Neural-network predictions for real and hypothetical materials (not simulated directly)

With ML-r²SCAN, we obtain for Nb₃PS₃Ta₉ (#186) a crystal binding energy relative to isolated atoms of 7.02 eV per atom.
With ML-r²SCAN, we obtain for Mg23CdN16 (R-3) a crystal binding energy relative to isolated atoms of 3.69 eV per atom.
With ML-r²SCAN, we obtain for Ag₂Pt₇Y₃ (#131) a R at λ = 550 nm of 57.7 %.
With ML-r²SCAN shifted to the HSE06 gap, we obtain for BiHNbO₆Ti (#14) an ideal solar cell efficiency for a 0.5 μm thick absorber with direct absorption only of 1.7 %.
With ML-r²SCAN with HSE06's shift, we obtain for a-Si–Zr–La–O (30.5 at.% Si, 1.7 at.% Zr, 1.3 at.% La and 66.4 at.% O) (remark: a learned potential made the glass; this method failed a lab check) a refractive index at 633 nm of 1.513.
With ML-r²SCAN, we obtain for Ge₂LaPd₇ (#139) an interband part of Im ε(ω) at a photon energy of 1.25 eV of 20.0.
Calculations on K2Al2H2O3 (C2/m) with ML-r²SCAN shifted to the HSE06 gap yield a long-wavelength birefringence of 0.0200.
With ML-r²SCAN, we obtain for Ba₄In₃Si (#187) a transverse sound velocity of 1.65 km/s.